Estimated by a model fitted to DFT

At the ML-predicted HSE06 level, interstitial Li complexed with a P dopant on a Be site in bromellite (beryllium oxide) (remark: shallow levels aren't counted) shows a charge-state transition level (0/2+) referenced to the VBM of 5.5 eV.
At the ML-HSE06 level, Te on Si's site next to interstitial Mn in diamond cubic Si (space group Fd-3m) (remark: shallow levels aren't counted) shows a charge-state transition level (1+/2+) referenced to the VBM of 0.3 eV.
At the estimated HSE06 level, interstitial Cr complexed with a Ti dopant on a La site in hexagonal lanthanum oxide (remark: shallow levels aren't counted) shows a charge-state transition level (0/1+) referenced to the VBM of 3.85 eV.
According to ML-HSE06, interstitial Cu next to interstitial Ga in beta-Ga2O3 (space group C2/m) (remark: shallow levels aren't counted) has a charge-state transition level (2+/4+) referenced to the VBM of 2.71 eV.
At the estimated HSE06 level, a S dopant on a N site complexed with a Ca dopant on a B site in hexagonal boron nitride (remark: shallow levels aren't counted) shows a charge-state transition level (0/1+) referenced to the VBM of 1.4 eV.
According to ML-HSE06, interstitial F complexed with a Ta dopant on a Ga site in cubic gallium arsenide (remark: shallow levels aren't counted) has a charge-state transition level (1−/0) referenced to the VBM of 1.17 eV.
At the ML-predicted HSE06 level, a Zn dopant on a Ca site complexed with a K dopant on a Ca site in CaF₂ (calcium fluoride) (space group Fm3̄m, cubic) (remark: shallow levels aren't counted) shows a charge-state transition level (1+/2+) referenced to the VBM of 0.61 eV.
At the ML-predicted HSE06 level, a N interstitial complexed with an As dopant on a N site in wurtzite aluminum nitride (space group P6₃mc, hexagonal) (remark: shallow levels aren't counted) shows a charge-state transition level (3+/4+) referenced to the VBM of 0.25 eV.
At the surrogate HSE06 level, a Ti dopant on an Al site complexed with a Be dopant on an Al site in α-alumina (space group R3̄c, rhombohedral) (remark: shallow levels aren't counted) shows a charge-state transition level (1+/2+) referenced to the VBM of 0.47 eV.
At the ML-predicted HSE06 level, a W dopant on a Zr site complexed with a Sc dopant on a Zr site in monoclinic zirconia (space group P2₁/c, monoclinic) (remark: shallow levels aren't counted) shows a charge-state transition level (2−/1−) referenced to the VBM of 5 eV.
According to surrogate HSE06, interstitial N complexed with a P dopant on an O site in monoclinic hafnium oxide (remark: shallow levels aren't counted) has a charge-state transition level (2+/4+) referenced to the VBM of 2.25 eV.
According to estimated HSE06, a F dopant on an O site complexed with an Ag dopant on a Si site in quartz (silica) (space group P3₂21, trigonal) (remark: shallow levels aren't counted) has a charge-state transition level (4−/2−) referenced to the VBM of 7.68 eV.
According to ML-predicted HSE06, a Zn vacancy defect complexed with a C dopant on a Zn site in zinc-blende ZnSe (space group F4̄3m, cubic) (remark: shallow levels aren't counted) has a charge-state transition level (1+/2+) referenced to the VBM of 0.08 eV.
According to ML-HSE06, interstitial Cl complexed with a substitutional Be dopant in diamond (carbon) (remark: shallow levels aren't counted) has a charge-state transition level (1−/0) referenced to the VBM of 2.09 eV.
At the ML-HSE06 level, a Si dopant on a Sr site complexed with a K dopant on a Sr site in tetragonal strontium titanate (remark: shallow levels aren't counted) shows a charge-state transition level (1−/1+) referenced to the VBM of 3.07 eV.
According to surrogate HSE06, interstitial Co complexed with a S dopant on an O site in rhombohedral perovskite lanthanum aluminate (remark: shallow levels aren't counted) has a charge-state transition level (1−/0) referenced to the VBM of 4.98 eV.
At the estimated HSE06 level, Cu on Ti's site next to interstitial Fe in anatase TiO2 (space group I41/amd) (remark: shallow levels aren't counted) shows a charge-state transition level (2−/1−) referenced to the VBM of 2.76 eV.
According to ML-HSE06, Sc on Ge's site next to Y on Ge's site in alpha-quartz GeO2 (space group P3121) (remark: shallow levels aren't counted) has a charge-state transition level (0/1+) referenced to the VBM of 1.62 eV.
According to ML-predicted HSE06, Si on the N site complexed with a Fe dopant on a Si site in β-silicon nitride (space group P6₃/m, hexagonal) (remark: shallow levels aren't counted) has a charge-state transition level (1−/0) referenced to the VBM of 3.06 eV.
According to ML-predicted HSE06, interstitial Li complexed with interstitial F in bixbyite indium oxide (space group Ia3̄, cubic) (remark: shallow levels aren't counted) has a charge-state transition level (0/1+) referenced to the VBM of 0.55 eV.
According to estimated HSE06, a Sc dopant on an In site complexed with a Na dopant on a Ga site in CuAu-I ordered InGaAs₂ (space group P4̄m2, tetragonal) (an ordered alloy) (remark: shallow levels aren't counted) has a charge-state transition level (1−/0) referenced to the VBM of 0.13 eV.
According to surrogate HSE06, interstitial Cr complexed with a Lu dopant on a Sc site in cubic scandium oxide (remark: shallow levels aren't counted) has a charge-state transition level (1+/2+) referenced to the VBM of 2.94 eV.
According to ML-HSE06, a N vacancy defect complexed with a Sc dopant on a Si site in sinoite (disilicon dinitride oxide) (remark: shallow levels aren't counted) has a charge-state transition level (1−/0) referenced to the VBM of 3.97 eV.
According to estimated HSE06, interstitial Co complexed with a P vacancy defect in zinc-blende gallium phosphide (remark: shallow levels aren't counted) has a charge-state transition level (2−/1−) referenced to the VBM of 1.7 eV.
According to surrogate HSE06, a Ge dopant on a Zr site complexed with an As dopant on a Zr site in HfZrO₄ (HZO) (space group Pc, monoclinic) (an ordered alloy) (remark: shallow levels aren't counted) has a charge-state transition level (3−/1−) referenced to the VBM of 4.28 eV.
According to ML-predicted HSE06, a B dopant on a C site complexed with an Au dopant on a C site in 4H-silicon carbide (remark: shallow levels aren't counted) has a charge-state transition level (1−/0) referenced to the VBM of 1.46 eV.
At the ML-HSE06 level, a Na dopant on a Mo site complexed with a Cu dopant on a Mo site in 2H-molybdenum disulfide (space group P6₃/mmc, hexagonal) (remark: shallow levels aren't counted) shows a charge-state transition level (3−/2−) referenced to the VBM of 1.1 eV.
According to ML-estimated HSE06, a Ta dopant on a Ce site complexed with an Al dopant on a Ce site in ceria (CeO₂) (space group Fm3̄m, cubic) (remark: shallow levels aren't counted) has a charge-state transition level (2+/3+) referenced to the VBM of 0.5 eV.
At the ML-predicted HSE06 level, a N vacancy defect complexed with an Y dopant on a Ga site in wurtzite gallium nitride (space group P6₃mc, hexagonal) (remark: shallow levels aren't counted) shows a charge-state transition level (1−/0) referenced to the VBM of 3.1 eV.
According to ML-estimated HSE06, O on Mg's site next to interstitial Be in MgO (space group Fm-3m) (remark: shallow levels aren't counted) has a charge-state transition level (3−/2−) referenced to the VBM of 6.34 eV.
At the ML-HSE06 level, a Mg dopant on a Hf site complexed with a Ga dopant on a Si site in HfSiO₄ (hafnium silicate) (space group I4₁/amd, tetragonal) (remark: shallow levels aren't counted) shows a charge-state transition level (0/1+) referenced to the VBM of 0.3 eV.
According to ML-HSE06, a Zn interstitial complexed with an As dopant on an O site in wurtzite zinc oxide (space group P6₃mc, hexagonal) (remark: shallow levels aren't counted) has a charge-state transition level (1+/2+) referenced to the VBM of 0.53 eV.